ML estimates for known or invented materials:

KLaO2 (space group I-42d) by ML-r²SCAN → CBM effective mass 0.54 m_0
KCuHfF₇ (space group Cmcm) by ML-r²SCAN → CBM effective mass 13.4 m_0
MnCrVO₆ (space group P2₁) by ML-r2SCAN+U → CBM effective mass 3.4 m_0
LiNO₄·3H₂O (space group P6₃mc) by ML-r2SCAN+rVV10 → CBM effective mass 6.1 m_0